Estimated by a model fitted to DFT

Task: estimate the ML-predicted HSE06 result for Nb on Si's site next to S on O's site in alpha-quartz SiO2 [P3221] (remark: shallow levels aren't counted).
Answer: transition level below conduction band (+2/+1) 7.19 eV

Task: estimate the surrogate HSE06 result for a vacancy of Ge next to interstitial Cr in diamond-cubic Ge [Fd-3m] (remark: shallow levels aren't counted).
Answer: transition level below conduction band (0/-1) 0.57 eV

Task: estimate the surrogate HSE06 result for substitutional Se on the N site complexed with substitutional Sr on the Si site in beta-silicon nitride (remark: shallow levels aren't counted).
Answer: transition level below conduction band (-1/-3) 0.18 eV

Q: What does ML-HSE06 give for Ba on Al's site next to Ca on Al's site in wurtzite AlN [P63mc] (remark: shallow levels aren't counted)?
A: The transition level below conduction band (+2/+1) is 5.27 eV.

Task: estimate the estimated HSE06 result for substitutional Ti on the Ge site complexed with substitutional Y on the Ge site in alpha-quartz germanium dioxide (remark: shallow levels aren't counted).
Answer: transition level below conduction band (+2/+1) 5.06 eV

Task: estimate the ML-HSE06 result for Se on O's site next to interstitial Co in monoclinic HfO2 [P21/c] (remark: shallow levels aren't counted).
Answer: transition level below conduction band (+7/+5) 5.16 eV

Task: estimate the ML-predicted HSE06 result for B on Zr's site next to Hf on Zr's site in monoclinic ZrO2 [P21/c] (remark: shallow levels aren't counted).
Answer: transition level below conduction band (0/-1) 4.21 eV

Task: estimate the ML-HSE06 result for Ag on Sc's site next to interstitial Na in cubic Sc2O3 [Ia-3] (remark: shallow levels aren't counted).
Answer: transition level below conduction band (0/-1) 4.08 eV